According to an ML model of the study of a defect (r²SCAN+rVV10, against HSE06's band edges, with one trapped carrier's self-interaction removed), a V(Ag) center in AgHg2BS4 in Cmce (remark: further charges may be stable) has a defect formation energy (DFE) with E_F at the center of the band gap, under defect-favoring growth conditions of 0.3 eV.
At the ML-r²SCAN level, Ca3La9Nb10Sb3N8 in Pm-3m shows a shear elastic modulus of 56 GPa.